Estimated by a model fitted to DFT

1. monoclinic ZrO2, nearest-neighbor pair of Sb in place of one Zr atom and substitutional As on the Zr sublattice: estimated HSE06 (remark: shallow levels aren't counted) transition level above valence band (0/-2) 3.71 eV
2. SiGe, ordered as zinc blende (the real alloy is random), Pd_Ge substitution next to a Se_Ge substitution: ML-estimated HSE06 (remark: shallow levels aren't counted) position of the +1/0 level above the VBM 0.43 eV
3. wurtzite GaN, P_Ga substitutional defect next to the Al_Ga substitutional defect: ML-estimated HSE06 (remark: shallow levels aren't counted) thermodynamic charge transition level (+2/0) from the valence band 2.95 eV
4. o-HfO2 in Pca21, first-neighbour pair formed by one Co atom in an interstitial position and Sr occupying one Hf site: ML-predicted HSE06 (remark: shallow levels aren't counted) location of ε(+3/+1) above the valence band edge 0.62 eV